## CaCrMn₂N₄ (space group Pmn2₁)
ML-r²SCAN results
static dielectric constant: 17.1

## C₄N₄O₂Sc₃Tc (space group P1̄)
ML-r²SCAN results
static dielectric constant: 15.9

## AsBe₃InS₃ (space group Pmn2₁)
ML-HSEsol results
static dielectric constant: 8.6

## AsKSe (space group P2₁/c)
ML-r²SCAN results
static dielectric constant: 7.9

## AlCrS₇Y₃ (space group P2₁)
ML-r²SCAN and PBEsol+U results
static dielectric constant: 17.1

## GaPt₂SbZr₂ (space group I4̄2d)
ML-r²SCAN results
static dielectric constant: 20.5

## Cs2HgSnS4 (space group C2/c)
ML-r²SCAN and r²SCAN+rVV10 results
static dielectric constant: 10.2

## Cs2YbBr4 (space group I4/mmm)
ML-r²SCAN and r²SCAN+rVV10 results
static dielectric constant: 7.4

## Lu2Mg3O6 (space group R3m)
ML-r²SCAN results
static dielectric constant: 12.0

## Cu₆In₂Rb₂S₇ (space group P1̄)
ML-r²SCAN and r²SCAN+rVV10 results
static dielectric constant: 11.8

## O₂Pt (space group P2₁/c)
ML-r²SCAN results
static dielectric constant: 13.1

## Ge₃LaN₃ (space group P6₃/mmc)
ML-HSE06 results
static dielectric constant: 19.3

## Y2Mn2O5 (space group C2/m)
ML-r²SCAN+U and HSE06 results
static dielectric constant: 19.4

## Ac₂HgS₄ (space group C2/m)
ML-r²SCAN and r²SCAN+rVV10 results
static dielectric constant: 12.7

## PbDy2O4 (space group Pnma)
ML-PBE0 results
static dielectric constant: 52.5

## Bi₂BrO₄Y (space group P4/mmm)
ML-r²SCAN and HSE06 results
static dielectric constant: 23.0

## GaO₅ScSr₃Te (space group I4/mmm)
ML-r²SCAN results
static dielectric constant: 19.4

## BaCuO₃Y (space group Cmcm)
ML-r²SCAN and HSE06 results
static dielectric constant: 14.4

## As₄O₁₁Pb (space group P2₁)
ML-r²SCAN+U and HSE06 results
static dielectric constant: 12.2

## Br₂Ca₂O (space group P2₁/c)
ML-r²SCAN results
static dielectric constant: 9.0

## Nb₃O₆Zr (space group R3̄)
ML-r²SCAN results
static dielectric constant: 14.2

## C16H20N4O4 (space group I4/mcm)
ML-r²SCAN results
static dielectric constant: 3.87

## Ge₂NaS₆Sc (space group C2/c)
ML-r²SCAN and r²SCAN+rVV10 results
static dielectric constant: 11.2

## BaScHfSbSe6 (space group Pc)
ML-HSEsol results
static dielectric constant: 26.2